Within ML-r²SCAN+rVV10, Zr(0001) on Ta-ended Ta2B(001) (CuAl2 structure) (remark: this method failed a lab check) is found to have a work of separation of 4.1 J/m².
The (130) surface plane of Cu2Se3 (Fdd2) was studied in ML-DFT-r2SCAN, where its work function equals 5.3 eV.
The (201) surface of Zr4BeGe3B2 (P4/mbm) was studied in ML-DFT-r2SCAN, where its work function equals 4.1 eV.
Within ML-r²SCAN+rVV10, I4/mmm Pt2Si(100) on C2/m Ni3Sn4(20-1), fit 3 (remark: this method failed a lab check) is found to have a work of separation of 2.5 J/m².
Within ML-r²SCAN+rVV10, amorphous S74Zn17Nb9 oxide (remark: a learned potential made the glass) is found to have a density of 3.3 g/cm³.
hafnium dichloride (P63/mmc) (temperature: 300) was studied in ML-r²SCAN+rVV10, where its mean lattice thermal conductivity with one isotope of each element at 300 K by the Boltzmann equation in r2SCAN equals 42 W/(m K).
Within ML-r²SCAN+rVV10 with HSE06 band edges, the Y (0001)–ML SnO interface (remark: this method failed a lab check) is found to have an electron barrier of 1.6 eV.
P2/c LuTaO4(010) on F-43m AlSb(111)A, fit 2 was studied in ML-r²SCAN+rVV10 (remark: this method failed a lab check), where its work of separation equals 0.8 J/m².
ZnIn2Ga2 (P4/mbm) was studied in ML-DFT-r2SCAN, where its plasma frequency equals 8.2 eV.
The (110) surface plane of fluorite-type manganese difluoride (from the bulk band edges) was studied in ML-r²SCAN+U, where its ionization potential equals 6.5 eV.
Within ML-DFT-r2SCAN, La2Pt2O5 (P42/m) (T/K = 300) is found to have an isotopically pure lattice thermal conductivity of 9 W/(m K).
a-La16.2Si15.4Sc8.9O41.7N17.9 was studied in ML-DFT-r2SCAN (remark: a learned potential made the glass), where its predicted gap with tail states equals 3.1 eV.